Values estimated by a neural network for possibly hypothetical materials (not simulated directly).

We ran ML-DFT (r2SCAN) on the (010) surface of BiTl6Se3 (P21/m) and found that its γ_surf is 0.18 J/m2.
When SrCaAuAs (Cm, monoclinic) is calculated with ML-hybrid DFT (HSE06), the high-frequency dielectric constant ε∞ is 15.7.
We ran ML-r2SCAN+rVV10 on Al4Bi3As (P-43m, cubic) and found that its shear modulus G is 28.8 GPa.
When fluorine on the sulfur site in AgIn2AsS2 (I-4m2, tetragonal) is calculated with ML-hybrid DFT (HSE06) (remark: further charges may be stable), the ε(−/0) − Ev is 0.88 eV.